Estimates, from a fitted model

# ML-estimated band gap [electron-volts]; ML-estimated highest optical phonon frequency [cm⁻¹]; ML-estimated volume modulus [GPa]; ML-estimated Debye temperature Θ_D [kelvins]
TlTmSrS3 (space group Cmcm), 2.53 281 46.5 222
Ag2.95SbSe3.6S0.4 (space group I-42m), 0.91 307 36.4 147
Bi0.94As0.06O2, 2.43 721 82 251
La0.56Ba0.44TiO3, 2.90 773 140 477
Al2Si0.75Ge0.25O5, 8.30 1093 170 815
BaFe3.2Al0.8O7, 2.52 867 106 418
AlH3NBr3 (space group Pbca), 5.62 2588 10.5 173
Zn5.7GaSn0.3O8, 3.08 644 148 434